Surrogate-model predictions

## HfZrO$_{4}$ [Pc], In-Ta pair (InHf–TaHf), alloy with ordered site occupancy
ML-estimated DFT-HSE06 results
pairing energy (positive = bound) for (In$_\text{Hf}$–Ta$_\text{Hf}$)$^{+}$ from In$_\text{Hf}^{0}$ + Ta$_\text{Hf}^{+}$: 0.1 eV

## monoclinic ZrO$_{2}$ [P2$_{1}$/c], Nb-Ni pair (Nb$_\text{Zr}$–Ni$_\text{i}$)
ML-DFT-HSE06 results
pairing energy (positive = bound) for neutral pair from neutral constituents: 0.38 eV

## HfO$_{2}$ [Pca2$_{1}$], In-Se pair (InHf–SeO)
ML-DFT-HSE06 results
remark: shallow levels aren't counted
(+/3+) transition level above the valence band: 1.32 eV

## theta-Al$_{2}$O$_{3}$, Se-vacancy pair (SeO–VAl)
ML-predicted DFT-HSE06 results
pairing energy (positive = bound) for (Se$_\text{O}$–Va$_\text{Al}$)$^{2+}$ from Se$_\text{O}^{2+}$ + Va$_\text{Al}^{0}$: 6.28 eV

## 4H-SiC [P6$_{3}$mc], Cl-Sc pair (ClSi–ScSi)
ML-predicted DFT-HSE06 results
pairing energy (positive = bound) for (Cl$_\text{Si}$–Sc$_\text{Si}$)$^{+}$ from Cl$_\text{Si}^{2+}$ + Sc$_\text{Si}^{-}$: 1.26 eV

## diamond cubic Si [Fd$\bar{3}$m], Pd-Mn pair (Pd$_\text{Si}$–Mn$_\text{i}$)
surrogate DFT-HSE06 results
pairing energy (positive = bound) for neutral pair from neutral constituents: 1.56 eV

## β-Si$_{3}$N$_{4}$, Li-C pair (Li$_\text{Si}$–C$_\text{i}$)
ML-DFT-HSE06 results
pairing energy (positive = bound) for (Li$_\text{Si}$–C$_\text{i}$)$^{3-}$ from Li$_\text{Si}^{3-}$ + C$_\text{i}^{0}$: 1.08 eV

## GaSb-I, In-Y pair (InGa–YGa)
estimated DFT-HSE06 results
pairing energy (positive = bound) for (In$_\text{Ga}$–Y$_\text{Ga}$)$^{0}$ from In$_\text{Ga}^{0}$ + Y$_\text{Ga}^{0}$: -0.03 eV